Crystal, Space group, System, Theory, Remark, Result
"amorphous TiO2–K2O (75.8 mol% TiO2, 24.2 mol% K2O)", -, -, ML-r2SCAN+rVV10, a learned potential made the glass, Young modulus 57 GPa
amorphous Zr27La11Se36Pb26, -, -, ML-r²SCAN, a learned potential made the glass, static relative permittivity 24.7
amorphous Ga4Ge8Te88 (at.%), -, -, an ML model of a learned potential, -, mass density 5.60 g cm⁻³
Sb(01-12)/monolayer ZrS2, -, -, ML-r2SCAN+rVV10 with HSE06 band edges, this method failed a lab check, electron barrier height 0.27 eV
cubic K6FeBr2I6, "Fm-3m, cubic", -, ML-r2SCAN+U+rVV10, -, heat of formation -1.51 eV/atom
triclinic Li3CuNb4O12, "P1, triclinic", -, ML-r²SCAN, -, electronic part of the relative permittivity (εel) 5.93
tetragonal ZnGa2S4, "I-4, tetragonal", at a temperature of 300 K, ML-r2SCAN+rVV10, -, lattice thermal conductivity κl in the absence of isotopic disorder 15.5 W/(m·K)
monoclinic CaSnO3, "C2/c, monoclinic", at a temperature of 300 K, ML-r²SCAN, -, lattice thermal conductivity κl in the absence of isotopic disorder 7.5 W/(m·K)
orthorhombic Pt6Cu5Ga, "Immm, orthorhombic", -, ML-r²SCAN, -, predicted band gap 0.00 eV
BaNiO3(11-20) (P63/mmc)/CsPbCl3(100) (Pm-3m) heterojunction, -, -, ML-r2SCAN+rVV10 with HSE06 band edges, -, valence band lineup (BaNiO3 measured from CsPbCl3) -2.53 eV
triclinic WO2 (10-1), "P-1, triclinic", -, ML-r2SCAN+rVV10, -, E_surf 1.81 J/m2
LaCd(110) (Pm-3m) on top of PbTiO3(100) (P4mm), -, -, ML-r2SCAN+rVV10 with HSE06 band edges, this method failed a lab check, electron barrier height 0.16 eV
CaF2(110) (Fm-3m)/NbO2(100) (I41/a) heterojunction, -, -, ML-r2SCAN+rVV10 with HSE06 band edges, -, valence band lineup (CaF2 measured from NbO2) -5.30 eV
Hg3(LuO3)2, R-3c, -, ML-HSE, -, electronic part of the relative permittivity (εel) 4.21
SrGeO3/Sr0.5Pb0.5SnO3 on NdGaO3(001), -, -, an ML model of a dielectric-dependent hybrid + spin-orbit coupling, this method failed a lab check, valence band lineup (SrGeO3 measured from Sr0.5Pb0.5SnO3) -0.66 eV
Cd3Cr9TeS15, P1, at 300 K, ML-r2SCAN+rVV10, -, lattice thermal conductivity κl in the absence of isotopic disorder 6.0 W/(m·K)